Approximate values from a learned model for materials that may not exist.

| Crystal | Symmetry | Case | Theory | Remark | Result |
|---|---|---|---|---|---|
| NaYSiO4 (sodium yttrium orthosilicate) | Pnma | Si diffusion via vacancies, ion charge: 2, path: the easiest | ML-HSE06 on a learned potential's paths | - | migration barrier 1.97 eV |
| amorphous As62Zn33Ge5 oxide | - | - | ML-r2SCAN+rVV10 | a learned potential made the glass | formation energy -1.60 eV/atom |
| TaCr2 contact on ZnS(110) | - | - | ML-r2SCAN with HSE06 band edges | this method failed a lab check | electron barrier 1.09 eV |
| Mo15IrTi15H | R-3m | - | ML-DFT-r2SCAN | - | formation energy -0.19 eV per atom |
| SbCo9Cu2 | P4/mmm | - | ML-DFT-r2SCAN | - | predicted band gap 0.00 eV |
| Ta4Nb2C5 | C2/m | - | ML-DFT-r2SCAN | - | resistivity at 300 K 30.9 μΩ cm |
| LiCu5P2S8 | Pm | - | ML-DFT-r2SCAN | without LO-TO splitting | highest zone-center phonon frequency 538 cm⁻¹ |
| Ca4LiB3N6 | Im-3m | - | ML-DFT-r2SCAN | without LO-TO splitting | highest zone-center phonon frequency 1770 cm⁻¹ |
| AlAuTe2 | Ibam | C interstitial defect, under the most favorable growth conditions for the defect | ML-r2SCAN+rVV10 with HSE06 band edges | further charges may be stable | formation energy with Fermi level in mid gap 3.87 eV |
| a-HfO2 with a crystalline Ru3Ti overlayer | - | - | ML-DFT-r2SCAN | a learned potential made the glass; this method failed a lab check | effective work function 4.26 eV |
| a-Al2O3 with a Fe3Mg overlayer | - | - | ML-DFT-r2SCAN | a learned potential made the glass; this method failed a lab check | effective work function 3.53 eV |
| DyO4N | Pcca | - | ML-r2SCANh | without LO-TO splitting | highest zone-center phonon frequency 1664 cm⁻¹ |
| LiI(100)/Bi4Te3(10-14) heterojunction | - | - | ML-r2SCAN+rVV10 with HSE06 band edges | - | valence offset (film less substrate) -1.89 eV |
| interface of Ga0.125Al0.875Sb with GaSb, strained to In0.75Al0.25Sb (110) | - | - | ML-HSE06 with spin–orbit coupling | this method failed a lab check | electron barrier from the first layer into the second -0.78 eV |
| Mg2Nb2GaAgRu4Au | P3m1 | - | ML-DFT-r2SCAN | - | plasma frequency 3.05 eV |
| amorphous SiBOxNy (Si:B = 89:11, O:N = 74:26) | - | - | ML-r2SCAN+rVV10 | a learned potential made the glass | Young's modulus 98 GPa |
| P63/m AcBr3(10-10) on Fm-3m CaF2(111) | - | - | ML-r2SCAN+rVV10 with HSE06 band edges | - | valence offset (film less substrate) 2.39 eV |
| CeRuRh | Imma | (100) surface | ML-DFT-r2SCAN | - | work function 3.29 eV |
| Sn7GaV14Ta10H2 | I4/mmm | - | ML-DFT-r2SCAN | - | predicted band gap 0.00 eV |
| BiSc3O6 | R-3 | migration of the Sc interstitial, ion charge: 3, path: the easiest | ML-r2SCAN on a learned potential's paths | - | migration barrier 1.65 eV |
| amorphous Si84W7Ti5B4 oxide | - | - | ML-r2SCAN with HSE06's shift | a learned potential made the glass; this method failed a lab check | predicted Tauc gap 5.06 eV |
| CsNaTe | P4/nmm | Cl on Te's site | ML-DFT-HSE06 | further charges may be stable | transition level above valence band (+1/0) 2.75 eV |
| CsPF6 (caesium hexafluorophosphate) | R-3 | - | ML-DFT-HSE06 | - | electronic permittivity 1.90 |
| CuUO4 | I41/a | - | ML-r2SCAN+U | - | shear modulus 45.8 GPa |
| Mg3Ge3V2O12 | C2/c | - | ML-r2SCAN+U | - | shear modulus 69 GPa |
| amorphous Si0.12Te0.69Se0.15S0.04 | - | - | an ML model of a learned potential | - | density 4.92 g/cm³ |
| PbCl2(001)/MgGeO3(110) heterojunction | - | - | ML-r2SCAN+rVV10 with HSE06 band edges | - | valence offset (film less substrate) 0.55 eV |
| monolayer GaS on NiSi2(111) | - | - | ML-r2SCAN+rVV10 with HSE06 band edges | this method failed a lab check | electron barrier 0.97 eV |
| interface of β-Ga0.75Al1.25O3 with β-Ga2O3, strained to β-Ga2O3 (001) | - | - | an ML model of a dielectric-dependent hybrid with spin–orbit coupling | this method failed a lab check | electron barrier from the first layer into the second -1.10 eV |
| interface of Ga0.5625In0.4375As with Hg0.3125Cd0.25Mg0.4375S0.75Se0.25, strained to InP (001) | - | - | ML-HSE06 with spin–orbit coupling | this method failed a lab check | hole barrier from the first layer into the second 1.23 eV |
| CoLa3Ca3Li2 | C2 | - | ML-DFT-r2SCAN | - | plasma frequency 1.69 eV |
| CaGe on diamond(001) | - | - | ML-DFT-r2SCAN | - | interface energy 4.04 J/m² |